barium stannate/PbZrₓSn₁₋ₓO₃ (x = 0.75) heterojunction grown on KTaO₃(001); an ML model of a dielectric-dependent hybrid with spin–orbit coupling (remark: this method failed a lab check); valence band discontinuity ΔE_v (positive if higher in BaSnO₃): -1.3 eV
LaAlₓSc₁₋ₓO₃ (x = 0.5)/lead titanate heterojunction grown on Ba₀.₅Ca₀.₅TiO₃(001); an ML model of a dielectric-dependent hybrid with spin–orbit coupling (remark: this method failed a lab check); valence band discontinuity ΔE_v (positive if higher in LaAl₀.₅Sc₀.₅O₃): -1.3 eV
PbHfₓTi₁₋ₓO₃ (x = 0.5)/LaAlₓY₁₋ₓO₃ (x = 0.5) heterojunction grown on LSAT(001); an ML model of a dielectric-dependent hybrid with spin–orbit coupling (remark: this method failed a lab check); valence band discontinuity ΔE_v (positive if higher in PbHf₀.₅Ti₀.₅O₃): 1.2 eV
YAlₓIn₁₋ₓO₃ (x = 0.5)/barium stannate heterojunction grown on GdScO₃(001); an ML model of a dielectric-dependent hybrid with spin–orbit coupling (remark: this method failed a lab check); valence band discontinuity ΔE_v (positive if higher in YAl₀.₅In₀.₅O₃): 0.5 eV
calcium stannate/SrHfₓTi₁₋ₓO₃ (x = 0.25) heterojunction grown on LaScO₃(001); an ML model of a dielectric-dependent hybrid with spin–orbit coupling (remark: this method failed a lab check); valence band discontinuity ΔE_v (positive if higher in CaSnO₃): -0.8 eV
potassium niobate/silver tantalate heterojunction grown on K₀.₅Ag₀.₅TaO₃(001); an ML model of a dielectric-dependent hybrid with spin–orbit coupling (remark: this method failed a lab check); valence band discontinuity ΔE_v (positive if higher in KNbO₃): -0.4 eV
β-Ga₂O₃/β-(AlₓGa₁₋ₓ)₂O₃ (x = 0.625) heterojunction grown on β-AlIn₀.₂₅Ga₀.₇₅O₃(−201); an ML model of a dielectric-dependent hybrid with spin–orbit coupling (remark: this method failed a lab check); valence band discontinuity ΔE_v (positive if higher in β-Ga₂O₃): 0.3 eV
BaₓSr₁₋ₓTiO₃ (x = 0.5)/potassium tantalate heterojunction grown on BaSn₀.₂₅Ti₀.₇₅O₃(001); an ML model of a dielectric-dependent hybrid with spin–orbit coupling (remark: this method failed a lab check); valence band discontinuity ΔE_v (positive if higher in Ba₀.₅Sr₀.₅TiO₃): 0.4 eV
barium stannate/sodium antimonate heterojunction grown on Ba₀.₅Pb₀.₅TiO₃(001); an ML model of a dielectric-dependent hybrid with spin–orbit coupling (remark: this method failed a lab check); valence band discontinuity ΔE_v (positive if higher in BaSnO₃): 0.0 eV
PbHfₓGe₁₋ₓO₃ (x = 0.5)/lanthanum indate heterojunction grown on KTaO₃(001); an ML model of a dielectric-dependent hybrid with spin–orbit coupling (remark: this method failed a lab check); valence band discontinuity ΔE_v (positive if higher in PbHf₀.₅Ge₀.₅O₃): 0.6 eV
LaₓY₁₋ₓScO₃ (x = 0.5)/KNbₓSb₁₋ₓO₃ (x = 0.5) heterojunction grown on SrSnO₃(001); an ML model of a dielectric-dependent hybrid with spin–orbit coupling (remark: this method failed a lab check); valence band discontinuity ΔE_v (positive if higher in La₀.₅Y₀.₅ScO₃): 0.2 eV
lanthanum aluminate/Sr₀.₅Ca₀.₅Sn₀.₂₅Ti₀.₇₅O₃ heterojunction grown on La₀.₅Y₀.₅ScO₃(001); an ML model of a dielectric-dependent hybrid with spin–orbit coupling (remark: this method failed a lab check); valence band discontinuity ΔE_v (positive if higher in LaAlO₃): 0.1 eV
β-(AlₓGa₁₋ₓ)₂O₃ (x = 0.125)/β-Al₁.₂₅In₀.₂₅Ga₀.₅O₃ heterojunction grown on β-Al₀.₇₅In₀.₅Ga₀.₇₅O₃(−201); an ML model of a dielectric-dependent hybrid with spin–orbit coupling (remark: this method failed a lab check); valence band discontinuity ΔE_v (positive if higher in β-Al₀.₂₅Ga₁.₇₅O₃): 0.2 eV
β-Al₀.₂₅In₀.₂₅Ga₁.₅O₃/β-(AlₓGa₁₋ₓ)₂O₃ (x = 0.625) heterojunction grown on β-AlIn₀.₅Ga₀.₅O₃(010); an ML model of a dielectric-dependent hybrid with spin–orbit coupling (remark: this method failed a lab check); valence band discontinuity ΔE_v (positive if higher in β-Al₀.₂₅In₀.₂₅Ga₁.₅O₃): 0.1 eV
LaₓBi₁₋ₓScO₃ (x = 0.5)/NaTaₓSb₁₋ₓO₃ (x = 0.5) heterojunction grown on KNbO₃(001); an ML model of a dielectric-dependent hybrid with spin–orbit coupling (remark: this method failed a lab check); valence band discontinuity ΔE_v (positive if higher in La₀.₅Bi₀.₅ScO₃): 1.2 eV
silver tantalate/Ba₀.₅Sr₀.₅Hf₀.₇₅Sn₀.₂₅O₃ heterojunction grown on BaSnO₃(001); an ML model of a dielectric-dependent hybrid with spin–orbit coupling (remark: this method failed a lab check); valence band discontinuity ΔE_v (positive if higher in AgTaO₃): 1.0 eV
β-AlₓIn₁₋ₓGaO₃ (x = 0.5)/β-Al₁.₅In₀.₂₅Ga₀.₂₅O₃ heterojunction grown on β-Ga₂O₃(−201); an ML model of a dielectric-dependent hybrid with spin–orbit coupling (remark: this method failed a lab check); valence band discontinuity ΔE_v (positive if higher in β-Al₀.₅In₀.₅GaO₃): 0.6 eV
β-Al₁.₅In₀.₂₅Ga₀.₂₅O₃/β-Al₀.₅In₀.₂₅Ga₁.₂₅O₃ heterojunction grown on β-Al₀.₅Ga₁.₅O₃(001); an ML model of a dielectric-dependent hybrid with spin–orbit coupling (remark: this method failed a lab check); valence band discontinuity ΔE_v (positive if higher in β-Al₁.₅In₀.₂₅Ga₀.₂₅O₃): -0.4 eV
Ba₀.₅Pb₀.₅Hf₀.₅Ti₀.₅O₃/NaₓAg₁₋ₓTaO₃ (x = 0.5) heterojunction grown on SrHf₀.₇₅Ti₀.₂₅O₃(001); an ML model of a dielectric-dependent hybrid with spin–orbit coupling (remark: this method failed a lab check); valence band discontinuity ΔE_v (positive if higher in Ba₀.₅Pb₀.₅Hf₀.₅Ti₀.₅O₃): 0.2 eV
potassium niobate/PbTiₓGe₁₋ₓO₃ (x = 0.5) heterojunction grown on BiInO₃(001); an ML model of a dielectric-dependent hybrid with spin–orbit coupling (remark: this method failed a lab check); valence band discontinuity ΔE_v (positive if higher in KNbO₃): -0.5 eV
potassium niobate/SrZrₓTi₁₋ₓO₃ (x = 0.25) heterojunction grown on KTaO₃(001); an ML model of a dielectric-dependent hybrid with spin–orbit coupling (remark: this method failed a lab check); valence band discontinuity ΔE_v (positive if higher in KNbO₃): 0.1 eV
β-(InₓGa₁₋ₓ)₂O₃ (x = 0.25)/β-(InₓGa₁₋ₓ)₂O₃ (x = 0.125) heterojunction grown on β-Al₁.₅In₀.₂₅Ga₀.₂₅O₃(−201); an ML model of a dielectric-dependent hybrid with spin–orbit coupling (remark: this method failed a lab check); valence band discontinuity ΔE_v (positive if higher in β-In₀.₅Ga₁.₅O₃): 0.2 eV
LaSc0.75Y0.25O3/AgSbO3 on LaGaO3(001); an ML model of a dielectric-dependent hybrid with spin–orbit coupling (remark: this method failed a lab check); valence band discontinuity ΔE_v (positive if higher in LaSc₀.₇₅Y₀.₂₅O₃): -0.6 eV
barium stannate/BiYO₃ heterojunction grown on PbHf₀.₂₅Sn₀.₇₅O₃(001); an ML model of a dielectric-dependent hybrid with spin–orbit coupling (remark: this method failed a lab check); valence band discontinuity ΔE_v (positive if higher in BaSnO₃): -1.6 eV
calcium hafnate/calcium zirconate heterojunction grown on KTaO₃(001); an ML model of a dielectric-dependent hybrid with spin–orbit coupling (remark: this method failed a lab check); valence band discontinuity ΔE_v (positive if higher in CaHfO₃): 0.0 eV
CaZrO3/KTa0.75Nb0.25O3 on K0.5Na0.5Ta0.75Nb0.25O3(001); an ML model of a dielectric-dependent hybrid with spin–orbit coupling (remark: this method failed a lab check); valence band discontinuity ΔE_v (positive if higher in CaZrO₃): -0.2 eV
β-(AlₓIn₁₋ₓ)₂O₃ (x = 0.75)/β-(AlₓGa₁₋ₓ)₂O₃ (x = 0.25) heterojunction grown on β-Al₁.₅In₀.₂₅Ga₀.₂₅O₃(001); an ML model of a dielectric-dependent hybrid with spin–orbit coupling (remark: this method failed a lab check); valence band discontinuity ΔE_v (positive if higher in β-Al₁.₅In₀.₅O₃): -0.2 eV
KTaₓSb₁₋ₓO₃ (x = 0.75)/potassium niobate heterojunction grown on KNbO₃(001); an ML model of a dielectric-dependent hybrid with spin–orbit coupling (remark: this method failed a lab check); valence band discontinuity ΔE_v (positive if higher in KTa₀.₇₅Sb₀.₂₅O₃): -0.4 eV
β-(AlₓGa₁₋ₓ)₂O₃ (x = 0.25)/β-Al₀.₅In₀.₂₅Ga₁.₂₅O₃ heterojunction grown on β-Al₀.₂₅Ga₁.₇₅O₃(010); an ML model of a dielectric-dependent hybrid with spin–orbit coupling (remark: this method failed a lab check); valence band discontinuity ΔE_v (positive if higher in β-Al₀.₅Ga₁.₅O₃): 0.0 eV
LaGaₓSc₁₋ₓO₃ (x = 0.75)/sodium tantalate heterojunction grown on Y₀.₅Bi₀.₅ScO₃(001); an ML model of a dielectric-dependent hybrid with spin–orbit coupling (remark: this method failed a lab check); valence band discontinuity ΔE_v (positive if higher in LaGa₀.₇₅Sc₀.₂₅O₃): 0.1 eV
strontium stannate/Ba₀.₅Ca₀.₅Sn₀.₇₅Ti₀.₂₅O₃ heterojunction grown on NdGaO₃(001); an ML model of a dielectric-dependent hybrid with spin–orbit coupling (remark: this method failed a lab check); valence band discontinuity ΔE_v (positive if higher in SrSnO₃): -0.2 eV
Sr0.5Ca0.5SnO3/Ba0.5Pb0.5SnO3 on La0.5Bi0.5InO3(001); an ML model of a dielectric-dependent hybrid with spin–orbit coupling (remark: this method failed a lab check); valence band discontinuity ΔE_v (positive if higher in Sr₀.₅Ca₀.₅SnO₃): -0.6 eV